{"formula": "monolayer Bi2Te3 on NiTe2", "xc": "ML-r²SCAN+rVV10 with HSE06 band edges", "remark": "this method failed a lab check", "electron barrier [eV]": -0.44}
{"formula": "monolayer ZrS3 on Ta(111)", "xc": "ML-r²SCAN+rVV10 with HSE06 band edges", "remark": "this method failed a lab check", "electron barrier [eV]": -0.03}